Surrogate-model predictions

Within estimated r2SCAN+rVV10, cubic BaTe(100)/β-TeO3(01-12) is found to have a work of separation of 2.1 J/m².
Within estimated r2SCAN+rVV10, tetragonal V8N(110)/rock-salt MgO(100) (remark: this method failed a lab check: work of separation) is found to have a work of separation of 2.08 J/m².
cubic NdB6(111)/orthorhombic BaTiO3(010) was studied in estimated r2SCAN+rVV10 (remark: this method failed a lab check: work of separation), where its work of separation equals 1.16 J/m².
Pm-3m TmIn3(110) on I4/mcm Ta2Ni(211) was studied in estimated r2SCAN+rVV10, where its work of separation equals 3.23 J/m².
Within estimated r2SCAN+rVV10, cubic TiIr3(100)/orthorhombic SrBi2Ta2O9(100) (remark: this method failed a lab check: work of separation) is found to have a work of separation of 3.38 J/m².
Within estimated r2SCAN+rVV10, rock-salt KF(100)/rhombohedral LaAlO3(11-20) is found to have a work of separation of 0.53 J/m².
hexagonal CuS(0001)/rhombohedral Al4C3(0001) was studied in estimated r2SCAN+rVV10 (remark: this method failed a lab check: work of separation), where its work of separation equals 1.08 J/m².
Fm-3m K2SiF6(111) on P41212 SiO2(101) was studied in estimated r2SCAN+rVV10, where its work of separation equals 1.25 J/m².
Pm-3m TbMg(100) on Fm-3m Cu(111) was studied in estimated r2SCAN+rVV10, where its work of separation equals 2.73 J/m².
orthorhombic Ru5Si3(110)/monoclinic Cu2GeSe3(010) was studied in estimated r2SCAN+rVV10 (remark: this method failed a lab check: work of separation), where its work of separation equals 2.52 J/m².
Pnma Cr3C2(101) on P63/mmc PtSn(10-10) was studied in estimated r2SCAN+rVV10, where its work of separation equals 2.55 J/m².
cubic ScSe(100)/CrB-type NiB(010) was studied in estimated r2SCAN+rVV10, where its work of separation equals 1.67 J/m².
Within estimated r2SCAN+rVV10, Fm-3m Au(111) on P-3m1 HfTe2(0001) is found to have a work of separation of 0.74 J/m².
Within estimated r2SCAN+rVV10, rhombohedral GeTe(11-20)/rock-salt KF(100) is found to have a work of separation of 0.21 J/m².
Within estimated r2SCAN+rVV10, β-Mo2N(001)/L12 ThRh3(100) is found to have a work of separation of 4.67 J/m².
P6/mmm NbB2(11-20) on P-62m Pt2Ge(10-10) was studied in estimated r2SCAN+rVV10, where its work of separation equals 3.7 J/m².
Within estimated r2SCAN+rVV10, bcc W(100)/X1-La2SiO5(010) (remark: this method failed a lab check: work of separation) is found to have a work of separation of 1.59 J/m².
Within estimated r2SCAN+rVV10, the YTaO4(−111)/Au(111) interface (remark: this method failed a lab check: a work of adhesion's change between two substrates) is found to have a work of separation of 0.58 J/m².
trigonal IrGe4(10-10)/fcc Cu(100) was studied in estimated r2SCAN+rVV10, where its work of separation equals 2.44 J/m².
Within estimated r2SCAN+rVV10, cubic KMnF3(111)/loellingite FeAs2(001) is found to have a work of separation of 0.97 J/m².
hexagonal Cr2AlC(10-10)/tetragonal NaMgAs(101) was studied in estimated r2SCAN+rVV10 (remark: this method failed a lab check: work of separation), where its work of separation equals 1.04 J/m².
cubic FeNi3(110)/hexagonal PdTe(10-10) was studied in estimated r2SCAN+rVV10, where its work of separation equals 2.46 J/m².
Within estimated r2SCAN+rVV10, tetragonal Ir3Si(101)/orthorhombic BaCO3(100) (remark: this method failed a lab check: work of separation) is found to have a work of separation of 0.89 J/m².
Within estimated r2SCAN+rVV10, cubic InSb(110)/tetragonal Cu2S(101) is found to have a work of separation of 0.63 J/m².
Within estimated r2SCAN+rVV10, rock-salt PaN(100)/orthorhombic GeS(100) (remark: this method failed a lab check: work of separation) is found to have a work of separation of 1.65 J/m².
Within estimated r2SCAN+rVV10, the NbN(001)/Ag(111) interface (remark: this method has passed no lab check, and failed one on pairs that react) is found to have a work of separation of 1.63 J/m².
Within estimated r2SCAN+rVV10, cubic YP(100)/cubic NiAl(110) is found to have a work of separation of 1.52 J/m².
Within estimated r2SCAN+rVV10, Pnma YScO3(100) on Fm-3m Li3Sb(110) is found to have a work of separation of 1.1 J/m².
M-LiTa3O8(110)/cuprite Cu2O(110) was studied in estimated r2SCAN+rVV10, where its work of separation equals 0.8 J/m².
Within estimated r2SCAN+rVV10, P42/nmc ZrO2(100) on Ia-3 In2O3(110) is found to have a work of separation of 2.91 J/m².
Within estimated r2SCAN+rVV10, cubic Ca3SnO(110)/orthorhombic LaScO3(001) is found to have a work of separation of 0.86 J/m².
Within estimated r2SCAN+rVV10, P6/mmm NbAu2(10-11) on P-3m1 CaZn2As2(0001) (remark: this method failed a lab check: work of separation) is found to have a work of separation of 1.74 J/m².